Approximate values from a learned model for materials that may not exist

With ML-DFT-r2SCAN, we obtain for amorphous La49Si33Ta18 oxynitride with 23% N (remark: a learned potential made the glass) an energy of formation per atom of -2.89 eV/atom.